ML estimates:

ML-r2SCAN+rVV10 with HSE06 band edges predicts that C2/m Ni3Sn4 (001) deposited on Pmn21 AgCu2PS4 (010) (remark: this method failed a lab check) has a hole barrier of 1.03 eV.